Approximate values from a learned model for materials that may not exist (not first-principles results):

With ML-r²SCAN with HSE06 band edges, we obtain for Zr2Ni in contact with InGaAs2(110) (remark: this method failed a lab check) an n-type SBH of -0.13 eV.

Calculations on the (01-1) surface of Ag5In2Sn2 (P-1) with ML-r2SCAN yield a work function Φ of 4.24 eV.

With ML-r2SCAN, we obtain for monoclinic Ca8Co3Pd2Rh3 (P2) a bulk modulus K of 53 GPa.

Calculations on hexagonal La(CO3)(NO3) (P-6m2) (temperature: 300 K) with ML-r2SCAN yield a κ_lat without phonon-isotope scattering of 1.70 W/m-K.

With ML-r²SCAN+rVV10 with HSE06 band edges, we obtain for body-centered cubic silver phosphate (110)/titanium dioxide (110) (P4_2/mnm) a barrier height for holes going from Ag3PO4 to TiO2 of 1.05 eV.

With ML-r²SCAN+rVV10 with HSE06 band edges, we obtain for trigonal magnesium iodide (0001)/rhombohedral barium hexafluorostannate (11-20) a barrier height for holes going from MgI2 to BaSnF6 of 4.34 eV.

With ML-r²SCAN+rVV10 with HSE06 band edges, we obtain for AgMg(110) in contact with lanthanum oxyorthosilicate (−101) an n-type SBH of 2.01 eV.

With ML-HSE06 with spin–orbit coupling, we obtain for Zn0.75Cd0.25S0.8125Se0.1875/ZnCdS (Zn fraction 0.6875), strained to Si0.75Ge0.25 (001) (remark: this method failed a lab check) a barrier height for electrons going from Zn0.75Cd0.25S0.8125Se0.1875 to Zn0.6875Cd0.3125S of -0.03 eV.